All results below come from a machine-learned surrogate that estimates what the named method would give; none is a calculation or measurement. Some random noise has been added.

According to ML-predicted HSE, the binding energy (isolated defects minus complex) for neutral defects for a nearest-neighbor Mo_Zn–F_Te pair in zinc-blende ZnTe equals 0.52 eV.
This section concerns the Ni_Si–Oᵢ pair in zinc-blende SiGe (ordered alloy phase), whose binding energy (positive if they attract) (between neutral defects) in ML-predicted HSE is 0.31 eV.
The entry for Mg on Si's site next to Ni on Si's site in zinc-blende SiGe (F-43m, an ordered alloy) records the ML-predicted HSE pairing energy (energy released on pairing) for neutral defects as 0.3 eV.
With ML-predicted r²SCAN, the energy of segregation (dopant at the optimal interface site minus dopant in the semiconductor) for the zirconium interstitial sitting between the PtGe film and the Si (100) surface (remark: an idealized interface) is about -2.7 eV.
[ML-predicted r2SCAN+rVV10] The relaxed work of separation (cost per unit area of detaching the film, with the impurity on the more favourable face) for Au (001) bonded to VB (111) (CrB structure) with a sheet density of 3.8e14 hydrogen atoms per cm² in between (remark: this method has passed no lab check, and failed one on pairs that react) is 2.48 J/m2.
ML-predicted HSE binding energy (positive if they attract) (between neutral defects) for a vacancy of Al next to Br on O's site in rhombohedral LaAlO3 (R-3c): 5.94 eV.
